Machine-learning estimates, not calculations

| compound | space group | case | theory | remark | result |
|---|---|---|---|---|---|
| GaN | - | vanadium interstitial neighboring a vanadium interstitial | estimated HSE06 hybrid DFT | shallow levels aren't counted | transition level above valence band (+4/+2) 1.26 eV |
| HfO2 | Pca21 | In at a site normally held by Hf as a nearest neighbour of interstitial Na | ML-HSE06 | shallow levels aren't counted | 0/-2 level relative to the VBM 5.7 eV |
| 4H-SiC | - | complex of Pd occupying one C site and one Sb atom in place of a host C atom at nearest-neighbour separation | surrogate HSE06 | shallow levels aren't counted | ε(+2/+1) − E_V 0.94 eV |
| wurtzite AlN | P63mc | vacant N site next to a N vacancy | ML-estimated HSE06 | shallow levels aren't counted | thermodynamic -1/-2 level above the valence band 5.06 eV |
| silicon | - | palladium at a silicon site paired with an extra, interstitial silicon atom | ML-estimated HSE06 | shallow levels aren't counted | +2/+1 level, VBM-referenced 0.15 eV |
| anatase TiO2 | I41/amd | Li_Ti-Li_i complex | surrogate HSE06 | shallow levels aren't counted | E(+1/0) − E_VBM 1.18 eV |
| HfZrO4 | Pc | first-neighbour pair formed by Mn at an interstitial site and the Zr vacancy, an ordered alloy | estimated HSE06 | shallow levels aren't counted | location of ε(0/-1) above the valence band edge 2.21 eV |
| cubic Y2O3 | - | lithium replacing an yttrium atom paired with a H_i interstitial | ML-HSE06 | shallow levels aren't counted | ε(+2/+1) referenced to the valence band edge 0.49 eV |
| β-Ga2O3 | - | nearest-neighbour configuration of the Fe-on-Ga substitution and a single Cr interstitial | ML-predicted HSE06 | shallow levels aren't counted | +1/0 charge-state transition energy above the VBM 3.42 eV |
| zinc-blende GaSb | - | complex of Mo in place of one Ga atom and substitutional Si on the Ga sublattice | estimated HSE06 | shallow levels aren't counted | transition level above valence band (+2/+1) 0.16 eV |
| sapphire (Al2O3) | - | nearest-neighbour configuration of the La_Al substitutional defect and a single Se atom replacing O | ML-HSE06 | shallow levels aren't counted | ε(+1/0) − E_V 2.29 eV |
| wurtzite ZnO | - | Ta on Zn's site next to Zr on Zn's site | ML-HSE06 | shallow levels aren't counted | location of ε(+4/+3) above the valence band edge 1.29 eV |
| zinc-blende InP | - | interstitial H next to interstitial Ni | ML-predicted HSE06 | shallow levels aren't counted | +1/-1 charge-state transition energy above the VBM 1.23 eV |
| C | Fd-3m | Pd_C-H_i complex | ML-HSE06 | shallow levels aren't counted | ε(-1/-2) − E_V 5.29 eV |
| crystalline InGaZnO4, with Ga and Zn ordered in rows | - | Cd_Zn substitution next to Mg substituting for Zn | ML-HSE06 | shallow levels aren't counted | +1/0 charge-state transition energy above the VBM 0.21 eV |